Note: every value here is a machine-learned estimate of the named method's result; none was calculated or measured. Some random noise has been added.

We report the estimated DFT (r2SCAN) segregation energy (final minus initial energy as the dopant leaves the semiconductor interior for the best interface site) for an interstitial vanadium atom at the interface of RhTe2 (relaxed from COD 1538719) on Ge(110) (remark: an idealized interface) as about -3.2 eV.
Within the estimated DFT (r2SCAN) approximation, the dopant segregation energy (best interface site relative to the semiconductor interior, negative if the interface is preferred) for a single tin atom replacing Si located at the Si(110)/V3Si (A15) boundary (remark: an idealized interface) takes the value -0.6 eV.
The short answer is that the estimated DFT (r2SCAN) best-site segregation energy for the beryllium-on-Si substitution at the interface of Si(100) with an overlayer of HfH2 (remark: an idealized interface) is -2.1 eV.
With exchange and correlation described by estimated DFT (r2SCAN), the minimum segregation energy (interface minus semiconductor interior, at the most favourable site) for indium substituting for Si at the interface that Si(100) forms with Cu3Se2 (relaxed from COD 9009856) (remark: an idealized interface) is -1.8 eV.
For the segregation energy for the Sb_Si substitutional defect where La5Si3 (relaxed from COD 1531377) meets Si(100) (remark: an idealized interface), the estimated DFT (r2SCAN) value is about -1.5 eV.
For a system consisting of an extra copper atom between lattice sites where YGe meets Si(111) (remark: an idealized interface), the estimated DFT (r2SCAN) segregation energy (best interface site versus semiconductor bulk, negative values favour pile-up) is about -1.82 eV.
Estimated DFT (r2SCAN) predicts the bulk-to-interface segregation energy for magnesium occupying one Si site at the plane of contact between Ag and Si(110) (remark: an idealized interface) to be -3.0 eV.
For bismuth at a site normally held by Ge located at the Ge(100)/Ca5Ge3 boundary (remark: an idealized interface), the interfacial dopant segregation energy expected from estimated DFT (r2SCAN) is -1.4 eV.
Density functional theory with estimated DFT (r2SCAN) puts the segregation energy (dopant energy at the best interface site minus that inside the semiconductor) for molybdenum at an interstitial site where V3Ge meets SiGe(110) (remark: an idealized interface) at about -2.2 eV.
Estimated DFT (r2SCAN) predicts the interfacial segregation energy for a substitutional sulfur atom at the boundary between Si(100) and a film of PdGe (MnP type) (remark: an idealized interface) to be -1.9 eV.
